Calculated results with some random noise added

{"formula": "baddeleyite (ZrO2)", "case": "single Mg atom replacing Zr directly beside the C-on-O substitution", "xc": "approximate HSE06", "reaction energy gain for C_O(-2) + Mg_Zr(-2) → C_O–Mg_Zr(-4) [eV]": -1.14}
{"formula": "m-HfO2", "case": "Ti at a site normally held by Hf with an empty O lattice site as its nearest neighbour", "xc": "approximate HSE06", "binding energy (positive if they attract) (Ti_Hf(-1) + v_O(0) → Ti_Hf–v_O(-1)) [eV]": 0.64}
{"formula": "α-quartz SiO2", "case": "complex of nitrogen in place of one oxygen atom and a fluorine atom at an interstitial site", "xc": "approximate HSE06", "remark": "N_O–F_i can rearrange into a lower defect", "+1/0 level, VBM-referenced [eV]": 1.68}
{"formula": "wurtzite AlN", "sg": "P63mc", "case": "complex of a Ca atom occupying an Al site and a missing N atom", "xc": "approximate HSE06", "E(-1/-2) − E_VBM [eV]": 4.93}
{"formula": "zinc-blende GaAs", "case": "one Se atom in place of a host As atom and a single O atom replacing As on neighbouring sites", "xc": "approximate HSE06", "binding energy (positive if they attract) (O_As(+1) + Se_As(+1) → O_As–Se_As(+2)) [eV]": -0.2}
{"formula": "corundum (Al2O3)", "case": "substitutional Ca on the Al sublattice next to a Zr_Al substitution", "xc": "approximate HSE06", "fixed-charge binding energy (q = +2) [eV]": 0.21}
{"formula": "A-La2O3", "case": "Al_La substitutional defect adjacent to the Al-on-La substitution", "xc": "approximate HSE06", "ε(+1/0) − E_V [eV]": 0.57}
{"formula": "anatase TiO2", "sg": "I41/amd", "case": "N on O's site next to Y on Ti's site", "xc": "approximate HSE06", "binding energy of the pair in charge state -2 [eV]": -0.37}
{"formula": "3C-SiC", "case": "interstitially diffusing B in charge state +3", "xc": "approximate HSE06", "migration barrier (in all three dimensions) [eV]": 3.31}
{"formula": "argutite (GeO2)", "case": "vacant Ge site beside a Sb atom occupying a Ge site", "xc": "approximate HSE06", "remark": "v_Ge can rearrange into a lower defect", "stabilization energy of the pair in Sb_Ge(+1) + v_Ge(-3) → Sb_Ge–v_Ge(-2) [eV]": 1.81}
{"formula": "BeO", "sg": "P63mc", "case": "migration of interstitial Zn, wurtzite, charge +2", "xc": "approximate r2SCAN", "long-range migration barrier (within the (0 0 1) plane) [eV]": 1.62}
{"formula": "hexagonal GaN", "case": "nearest-neighbor pair of iron at a gallium site and an aluminum atom occupying a gallium site", "xc": "approximate HSE06", "stabilization energy of the pair in Al_Ga(0) + Fe_Ga(0) → Al_Ga–Fe_Ga(0) [eV]": 0.43}
{"formula": "hafnon (HfSiO4)", "case": "substitutional P on the Si sublattice beside N on the O site", "xc": "approximate HSE06", "E_B (neutral) [eV]": 4.94}
{"formula": "GaP", "case": "Ru_i in the +2 charge state, zinc-blende", "xc": "approximate HSE06", "remark": "At the highest saddle the closed shell isn't the lowest electronic state; If the spin changes on the way, to 2 unpaired electrons, the barrier in r2SCAN in the smaller cell could be as low as 1.57 eV", "migration barrier (in all three dimensions) [eV]": 1.92}
{"formula": "c-BN", "case": "one Be atom in place of a host B atom and Be on the B sublattice side by side", "xc": "approximate HSE06", "Fermi-level-dependent binding energy at the conduction band's bottom [eV]": -0.83}
{"formula": "silicon", "case": "As on Si's site next to C on Si's site", "xc": "approximate HSE06", "ε(0/-1) measured down from the conduction band edge [eV]": 0.23}
{"formula": "β-Ga2O3", "case": "Ga vacancy beside substitutional Si on the Ga sublattice", "xc": "approximate HSE06", "remark": "Si_Ga–v_Ga(+2) can rearrange into a lower defect; the host may rearrange around Si_Ga–v_Ga(+2); Si_Ga–v_Ga can rearrange into a lower defect; v_Ga(+1) can rearrange into a lower defect; the host may rearrange around v_Ga(+1); v_Ga can rearrange into a lower defect", "binding energy (attraction positive) for Si_Ga(+1) + v_Ga(+1) → Si_Ga–v_Ga(+2) [eV]": -0.17}
{"formula": "diamond", "case": "complex of Ge on the C site and Si at a C site", "xc": "approximate HSE06", "stabilization energy of the pair in Ge_C(0) + Si_C(0) → Ge_C–Si_C(0) [eV]": -2.87}
{"formula": "Ti", "sg": "P63/mmc", "case": "mobile interstitial F, hcp", "xc": "approximate r2SCAN", "hopping barrier for long-range diffusion (in all three dimensions) [eV]": 1.72}
{"formula": "HfZrO4", "sg": "Pc", "case": "Ta_Hf-V_O complex, an ordered alloy", "xc": "approximate HSE06", "pair binding energy (Ta_Hf(-1) + v_O(-1) → Ta_Hf–v_O(-2)) [eV]": 0.87}
{"formula": "tetragonal rutile SnO2", "case": "single O vacancy directly beside a single In atom replacing Sn", "xc": "approximate HSE06", "binding energy for all-neutral constituents [eV]": 2.76}
{"formula": "beta-Si3N4", "sg": "P63/m", "case": "Al on Si's site next to Si on N's site", "xc": "approximate HSE06", "neutral complex dissociation energy [eV]": 2.99}
{"formula": "cubic Y2O3", "case": "F on the O sublattice immediately neighbouring the O monovacancy", "xc": "approximate HSE06", "binding energy for F_O(+1) + v_O(+2) → F_O–v_O(+3) [eV]": -0.52}
{"formula": "2H-MoS2", "sg": "P63/mmc", "case": "Ti at a site normally held by Mo and N on the S sublattice on neighbouring sites", "xc": "approximate HSE06", "remark": "N_S–Ti_Mo(-3) may not be converged; at or just beyond a band edge in HSE06", "ε(-2/-3) referenced to the valence band edge [eV]": 1.59}